Surrogate-model predictions for materials that may not exist

ML-DFT (r2SCAN) predicts that Mo4SeS7 in P63mc (remark: without LO-TO splitting) has a highest-frequency Γ mode without LO–TO splitting of 468 cm⁻¹. ML-r2SCAN+U predicts that Be2ThB2O7 in I4/mmm (remark: without LO-TO splitting) has a highest-frequency Γ mode without LO–TO splitting of 1148 cm⁻¹. ML-r2SCAN+rVV10 predicts that BiSbS4 in C2/m (remark: without LO-TO splitting) has a highest-frequency Γ mode without LO–TO splitting of 325 cm⁻¹. ML-r2SCAN+U predicts that Mg8V5O16 in Cm (remark: without LO-TO splitting) has a highest-frequency Γ mode without LO–TO splitting of 679 cm⁻¹. ML-r2SCAN+U predicts that FeTi3Sn2(NO4)6 in P1 (remark: without LO-TO splitting) has a highest-frequency Γ mode without LO–TO splitting of 1502 cm⁻¹. ML-DFT (r2SCAN) gives Y3Ag4Ge4 in Immm (remark: without LO-TO splitting) a highest-frequency Γ mode without LO–TO splitting of 239 cm⁻¹. ML-DFT (r2SCAN) gives Ti4C2PS in P-6m2 (remark: without LO-TO splitting) a highest-frequency Γ mode without LO–TO splitting of 613 cm⁻¹. ML-DFT (r2SCAN) gives Ru3Sn in Pm-3n (remark: without LO-TO splitting) a highest-frequency Γ mode without LO–TO splitting of 216 cm⁻¹. ML-DFT (r2SCAN) predicts that AcHS in P6_3/mmc (remark: without LO-TO splitting) has a highest-frequency Γ mode without LO–TO splitting of 1059 cm⁻¹. ML-r2SCAN+rVV10 gives BaCuScTeS2 in Cmcm (remark: without LO-TO splitting) a highest-frequency Γ mode without LO–TO splitting of 307 cm⁻¹. ML-r2SCAN+rVV10 gives ZnScInSe4 in P2_1/c (remark: without LO-TO splitting) a highest-frequency Γ mode without LO–TO splitting of 278 cm⁻¹. ML-r2SCAN+rVV10 predicts that K2MnSe2 in Ibam (remark: without LO-TO splitting) has a highest-frequency Γ mode without LO–TO splitting of 235 cm⁻¹. ML-hybrid DFT (HSE06) gives K5Lu3Sc2Se10 in P3m1 (remark: without LO-TO splitting) a highest-frequency Γ mode without LO–TO splitting of 267 cm⁻¹. ML-r2SCAN+rVV10 gives Li4TiSe4 in Pnma (remark: without LO-TO splitting) a highest-frequency Γ mode without LO–TO splitting of 441 cm⁻¹. ML-DFT (r2SCAN) predicts that Gd3Te3HBr2 in I-43m (remark: without LO-TO splitting) has a highest-frequency Γ mode without LO–TO splitting of 857 cm⁻¹. ML-r2SCANh predicts that Cu3NbS4 in P-43m (remark: without LO-TO splitting) has a highest-frequency Γ mode without LO–TO splitting of 438 cm⁻¹. ML-DFT (r2SCAN) gives SrV2O6 in C222 (remark: without LO-TO splitting) a highest-frequency Γ mode without LO–TO splitting of 987 cm⁻¹. ML-DFT (r2SCAN) gives Ba7Ti2Nb4O21 in R-3m (remark: without LO-TO splitting) a highest-frequency Γ mode without LO–TO splitting of 841 cm⁻¹. ML-r2SCAN+U gives NiZr(BO3)2 in R-3 (remark: without LO-TO splitting) a highest-frequency Γ mode without LO–TO splitting of 1246 cm⁻¹. ML-DFT (r2SCAN) predicts that LaGa in Pm-3m (remark: without LO-TO splitting) has a highest-frequency Γ mode without LO–TO splitting of 123 cm⁻¹. ML-DFT (r2SCAN) predicts that langasite-type La3Zn3Ge2SbO14 (remark: without LO-TO splitting) has a highest-frequency Γ mode without LO–TO splitting of 793 cm⁻¹. ML-r2SCAN+rVV10 predicts that Fr2Ba3TiAs2P14 in P-1 (remark: without LO-TO splitting) has a highest-frequency Γ mode without LO–TO splitting of 478 cm⁻¹. ML-r2SCANh gives B26P3 in Cc (remark: without LO-TO splitting) a highest-frequency Γ mode without LO–TO splitting of 1141 cm⁻¹. ML-r2SCAN+U gives Ca2NMoO6 in P6/mmm (remark: without LO-TO splitting) a highest-frequency Γ mode without LO–TO splitting of 1264 cm⁻¹.